| crystal | space group | system | method | remark | result |
|---|---|---|---|---|---|
| Ba2GeN2 | Cmce | - | ML-r²SCAN | - | elastic shear modulus 21 GPa |
| Chevrel-phase Mo3S4 | - | neutral missing sulfur atom, S-rich | ML-r²SCAN | - | formation energy E_f 2.8 eV |
| interface of AlGaAs (75% Al) with GaAsP (12.5% P), pseudomorphic on GaAs(001) | - | - | ML-HSE06 + SOC | this method failed a lab check | Ec(second layer) - Ec(first layer) -0.2 eV |
| Sr5Be3Zn10As12 | P-3m1 | (10-12) surface, from the bulk band edges | ML-r²SCAN | - | valence band maximum below the vacuum level 3.8 eV |
| (101) SrNdAlGeO6 surface | P42/m | - | ML-r²SCAN | - | specific surface energy 1.5 J/m^2 |
| Li2TaO3 | R-3m | - | ML-r2SCAN, quasi-harmonic to first order | - | r²SCAN orientation-averaged coefficient of linear thermal expansion at room temperature 17 ppm/K |
| BaCaMg3Sn4Se13 | P222 | (101) surface, from the bulk band edges | ML-HSE06 | - | valence band maximum below the vacuum level 6.2 eV |
| C18H18F2O10 | P-1 | - | ML-r2SCAN+rVV10 | - | conduction-band effective mass 7 m_0 |
| LaRhAl3 | I4mm | - | ML-r²SCAN | - | unscreened plasma frequency 4.5 eV |
| interface of InGaAs (68.75% In) with In0.625Al0.375As0.25P0.75, pseudomorphic on InP(001) | - | - | ML-HSE06 + SOC | this method failed a lab check | Ec(second layer) - Ec(first layer) 0.8 eV |
| monolayer PdSe2 on Cu(110) | - | - | ML-r2SCAN+rVV10 | - | unrelaxed work of adhesion 1.9 J/m^2 |
| CsLiBe2F3BrCl2 | P1 | - | ML-r²SCAN | - | optical dielectric constant calculated with r2SCAN 2.3 |
| Hf3SiO8 | P1 | oxygen vacancy (v(O)) diffusion, ion charge: -2, path: the easiest | ML-HSE06 on a learned potential's paths | - | migration energy ΔEm 0.6 eV |
| Zn2HgCdSe4 | I-42m | temperature: 300 | ML-r²SCAN | - | Tr(κL)/3 of the isotopically pure material at room temperature (BTE, r2SCAN functional) 2.1 W m-1 K-1 |
| Be2NdAlO5 | P21 | - | ML-r²SCAN | - | low-frequency dielectric constant 14 |
| silver(110)/single-layer bismuth telluride contact | - | - | ML-r2SCAN+rVV10 | - | unrelaxed work of adhesion 0.8 J/m^2 |